ML-r²SCAN predicts that Zr3Ti45Al6In2Ni4 (Fmmm) has a bare plasma frequency ω_pl of 1.57 eV.
ML-r²SCAN gives the (1 0 0) face of ScHfNi2 (Fm-3m) an electron work function of 4.16 eV.